Within ML-r²SCAN+rVV10, orthorhombic Ba$_2$OS (space group No. 31) (for T = 300 K) is found to have a percentage contribution of tunneling to thermal conductivity of 8.
triclinic yttrium beryllium sulfide YBeS$_3$ (space group No. 1) (for T = 300 K) was studied in ML-r²SCAN+U, where its percentage contribution of tunneling to thermal conductivity equals 6.
triclinic calcium silver fluoride CaAg$_4$F$_6$ (space group No. 1) (for T = 300 K) was studied in ML-r2SCAN, where its percentage contribution of tunneling to thermal conductivity equals 44.
Within ML-r2SCAN, monoclinic calcium magnesium copper fluoride CaMg$_3$Cu$_4$F$_{16}$ (space group No. 6) (for T = 300 K) is found to have a percentage contribution of tunneling to thermal conductivity of 27.
Within ML-r2SCAN, orthorhombic BaCu(MnO$_3$)$_2$ (space group No. 38) (for T = 300 K) is found to have a percentage contribution of tunneling to thermal conductivity of 2.
RbBa2(BO3)Cl2 (space group R32) (at 300 K) was studied in ML-r2SCAN, where its percentage contribution of tunneling to thermal conductivity equals 18.
Within ML-r2SCAN, Sc4AsP3O16 (space group P6222) (at 300 K) is found to have a percentage contribution of tunneling to thermal conductivity of 29.
Within ML-r²SCAN+U, Zn2MnRu2O8 (space group C2/c) (at 300 K) is found to have a percentage contribution of tunneling to thermal conductivity of 7.
Within ML-r2SCAN, tetragonal AcOBr (space group No. 129) (for T = 300 K) is found to have a percentage contribution of tunneling to thermal conductivity of 2.
Within ML-r2SCAN, monoclinic SrCaTi$_2$Zr$_2$O$_{10}$ (space group No. 4) (for T = 300 K) is found to have a percentage contribution of tunneling to thermal conductivity of 42.
triclinic C$_{28}$H$_{22}$CuN$_8$O$_6$ (space group No. 2) (for T = 300 K) was studied in ML-r2SCAN, where its percentage contribution of tunneling to thermal conductivity equals 21.
Within ML-r2SCAN, HgAl2Te4 (space group I-4) (at 300 K) is found to have a percentage contribution of tunneling to thermal conductivity of 3.
tetragonal beryllium sodium yttrium oxide Be$_2$NaYO$_4$ (space group No. 123) (for T = 300 K) was studied in ML-r2SCAN, where its percentage contribution of tunneling to thermal conductivity equals 10.
Cu2MgSiRbS3 (space group Cm) (at 300 K) was studied in ML-r2SCAN, where its percentage contribution of tunneling to thermal conductivity equals 13.
FeOCl (space group Pmmn) (at 300 K) was studied in ML-r²SCAN+U+rVV10, where its percentage contribution of tunneling to thermal conductivity equals 1.
Within ML-r²SCAN+rVV10, MgSnSb2 (space group I-42d) (at 300 K) is found to have a percentage contribution of tunneling to thermal conductivity of 1.
Within ML-r2SCAN, Be3Nb2O8 (space group P-1) (at 300 K) is found to have a percentage contribution of tunneling to thermal conductivity of 3.
tetragonal ZnSi$_3$Ag$_2$Te$_5$Se$_2$ (space group No. 121) (for T = 300 K) was studied in ML-r2SCAN, where its percentage contribution of tunneling to thermal conductivity equals 21.
monoclinic BaSiGeO$_5$ (space group No. 5) (for T = 300 K) was studied in ML-r2SCAN, where its percentage contribution of tunneling to thermal conductivity equals 9.
Within ML-r2SCAN, benitoite-type TlGe$_3$TaO$_9$ (for T = 300 K) is found to have a percentage contribution of tunneling to thermal conductivity of 48.
monoclinic copper vanadium oxide Cu$_2$V$_2$O$_7$ (space group No. 15) (for T = 300 K) was studied in ML-r2SCAN, where its percentage contribution of tunneling to thermal conductivity equals 29.
Within ML-r²SCAN+rVV10, Sn2Pb2SeS3 (space group P21) (at 300 K) is found to have a percentage contribution of tunneling to thermal conductivity of 18.
orthorhombic VOF (space group No. 74) (for T = 300 K) was studied in ML-r²SCAN+U, where its percentage contribution of tunneling to thermal conductivity equals 3.
Within ML-r²SCAN+rVV10, tetragonal magnesium cadmium oxide MgCdO$_2$ (space group No. 115) (for T = 300 K) is found to have a percentage contribution of tunneling to thermal conductivity of 1.
Within ML-r2SCAN, orthorhombic Lu$_3$Nb$_2$V$_3$ZnO$_{15}$ (space group No. 60) (for T = 300 K) is found to have a percentage contribution of tunneling to thermal conductivity of 17.
Within ML-r²SCAN+rVV10, BaMgGeSe4 (space group P21/m) (at 300 K) is found to have a percentage contribution of tunneling to thermal conductivity of 21.
triclinic BaDyBiNiO$_6$ (space group No. 1) (for T = 300 K) was studied in ML-r²SCAN+U, where its percentage contribution of tunneling to thermal conductivity equals 9.
monoclinic chromium tantalum oxide CrTaO$_4$ (space group No. 12) (for T = 300 K) was studied in ML-r²SCAN+U, where its percentage contribution of tunneling to thermal conductivity equals 1.
Within ML-r²SCAN+rVV10, trigonal SnAl$_2$O$_3$F$_2$ (space group No. 157) (for T = 300 K) is found to have a percentage contribution of tunneling to thermal conductivity of 2.
Ca5TeS4 (space group I4/m) (at 300 K) was studied in ML-r²SCAN+rVV10, where its percentage contribution of tunneling to thermal conductivity equals 4.
trigonal YCr(PO$_4$)$_2$ (space group No. 164) (for T = 300 K) was studied in ML-r²SCAN+U, where its percentage contribution of tunneling to thermal conductivity equals 13.
Within ML-r2SCAN, monoclinic Lu$_5$CdSc$_5$SiO$_{18}$ (space group No. 7) (for T = 300 K) is found to have a percentage contribution of tunneling to thermal conductivity of 27.